Estimates, from a fitted model

Columns: ML-estimated volume per atom [Å³]; ML-estimated compression modulus [GPa]; ML-estimated maximum zone-centre phonon frequency [cm⁻¹]; ML-estimated microhardness [GPa]
CaScGe₀.₁₈Si₂.₈₂O₉H | 11.6, 107, 1534, 8.7
Ba3As3Rh6ClO19 | 14.4, 75, 837, 5.9
K₅TaO₅ | 19.3, 43.1, 694, 2.14
P-1 Er2CuSi4O12 | 12.4, 96, 1133, 10.0
BiAgCl₂O | 21, 46.2, 539, 0.85
BaCoH₁₀C₆O₁₁ | 10.3, 23.5, 3121, 2.11
MnCo | 11.8, 168, 255, 4.19
Rb₂ZrAg₂Te₄ | 34, 18.7, 221, 1.65